Machine-learning estimates, not calculations

ML-r2SCAN+rVV10 gives P-3m1 Ta2C(0001) on Pm-3m TaIr3(111) an interfacial work of separation of 6.09 J/m².
ML-r2SCAN+rVV10 gives cubic TiIr3(111) on a cubic BaMoO3(111) substrate an interfacial work of separation of 4.12 J/m².
ML-r2SCAN+rVV10 gives orthorhombic SiS2(100) on a monoclinic Y2Si2O7(110) substrate an interfacial work of separation of 0.22 J/m².
ML-r2SCAN+rVV10 gives TiSi2(010) (Fddd) on a trigonal PtSe2(0001) substrate an interfacial work of separation of 0.88 J/m².
ML-r2SCAN+rVV10 predicts that hexagonal HfB2(11-20) on a tetragonal LaSF(101) substrate (remark: this method failed a lab check: work of separation) has an interfacial work of separation of 1.73 J/m².
ML-r2SCAN+rVV10 predicts that the IrSi(011)/Ag(111) interface (remark: this method has passed no lab check, and failed one on pairs that react) has an interfacial work of separation of 2.2 J/m².
ML-r2SCAN+rVV10 gives cubic PdCu3(110) on a hexagonal CdSe(11-20) substrate (remark: this method failed a lab check: work of separation) an interfacial work of separation of 1.58 J/m².
ML-r2SCAN+rVV10 predicts that rhombohedral LiCoO2(0001) on a tetragonal La2Pd2O5(110) substrate has an interfacial work of separation of 1.48 J/m².
ML-r2SCAN+rVV10 predicts that cubic TbMg(100) on a cubic Cu3NbS4(110) substrate (remark: this method failed a lab check: work of separation) has an interfacial work of separation of 2.51 J/m².
ML-r2SCAN+rVV10 predicts that Pm-3m NdB6(111) on I41md NbAs(101) has an interfacial work of separation of 1.79 J/m².
ML-r2SCAN+rVV10 gives trigonal Ti2O(01-11) on an orthorhombic Ag2SO4(111) substrate (remark: this method failed a lab check: work of separation) an interfacial work of separation of 2.18 J/m².
ML-r2SCAN+rVV10 gives cubic Nb(100) on a rhombohedral IrF3(10-11) substrate (remark: this method failed a lab check: work of separation) an interfacial work of separation of 4.58 J/m².
ML-r2SCAN+rVV10 predicts that the MgO(001)/Rh(111) interface (remark: this method failed a lab check: a work of adhesion's change between two substrates) has an interfacial work of separation of 1.07 J/m².
ML-r2SCAN+rVV10 gives orthorhombic Cu3Al(001) on a hexagonal Hf(10-10) substrate an interfacial work of separation of 3.53 J/m².
ML-r2SCAN+rVV10 predicts that orthorhombic Hf3AlN(021) on a cubic Ag(110) substrate has an interfacial work of separation of 2.68 J/m².
ML-r2SCAN+rVV10 gives the YB6(111)/Ba(110) interface (remark: this method has passed no lab check, and failed one on pairs that react) an interfacial work of separation of 1.33 J/m².
ML-r2SCAN+rVV10 gives hexagonal VP(10-10) on a cubic TbZn(100) substrate an interfacial work of separation of 2.95 J/m².
ML-r2SCAN+rVV10 predicts that hexagonal MnAs(10-10) on a cubic Ir(110) substrate has an interfacial work of separation of 3.78 J/m².
ML-r2SCAN+rVV10 predicts that Cmcm SrSn(001) on Im-3m Na(110) has an interfacial work of separation of 0.72 J/m².
ML-r2SCAN+rVV10 predicts that the CoO-ended PtCoO2(01−11)/Fe(110) interface (remark: this method has passed no lab check, and failed one on pairs that react) has an interfacial work of separation of 3.23 J/m².
ML-r2SCAN+rVV10 predicts that tetragonal Zr2Ni(110) on a cubic ScPdSb(100) substrate (remark: this method failed a lab check: work of separation) has an interfacial work of separation of 2.41 J/m².
ML-r2SCAN+rVV10 predicts that R-3m PtCoO2(0001) on Pnma IrGe(101) has an interfacial work of separation of 4.81 J/m².
ML-r2SCAN+rVV10 gives cubic ThSe(100) on an orthorhombic BiCuS2(001) substrate (remark: this method failed a lab check: work of separation) an interfacial work of separation of 2.01 J/m².
ML-r2SCAN+rVV10 predicts that AgMg(110) on B-ended ScB2(11−21) (aluminium diboride structure) (remark: this method has passed no lab check, and failed one on pairs that react) has an interfacial work of separation of 2.45 J/m².
ML-r2SCAN+rVV10 gives Pnma Sr3SiO(100) on Cc Cu2GeS3(010) an interfacial work of separation of 1.89 J/m².
ML-r2SCAN+rVV10 gives cubic YMg(100) on a cubic La(100) substrate an interfacial work of separation of 2.04 J/m².
ML-r2SCAN+rVV10 predicts that Ca(001) on PdCoO2(01−11) (delafossite structure) (remark: this method has passed no lab check, and failed one on pairs that react) has an interfacial work of separation of 3.28 J/m².
ML-r2SCAN+rVV10 gives rhombohedral LiPb(11-20) on a cubic Cr(111) substrate an interfacial work of separation of 2.08 J/m².
ML-r2SCAN+rVV10 predicts that hexagonal Tc(0001) on a hexagonal ThIr5(0001) substrate has an interfacial work of separation of 5.7 J/m².
ML-r2SCAN+rVV10 gives tetragonal CuAu(110) on a W(111) (Pm-3n) substrate an interfacial work of separation of 4.25 J/m².
ML-r2SCAN+rVV10 predicts that hexagonal Mg(0001) on an orthorhombic AlGaN2(100) [wurtzite (11-20)] substrate (remark: this method failed a lab check: work of separation) has an interfacial work of separation of 1.55 J/m².
ML-r2SCAN+rVV10 gives Im-3m Nb(111) on P213 CoSi(111) an interfacial work of separation of 4.51 J/m².